Estimated by a model fitted to DFT

Crystal; Space group; Case; Method; Migration barrier [eV]
ZnTe; F-43m; Ti(i) carrying total charge +4, zinc-blende; estimated r2SCAN; 1.52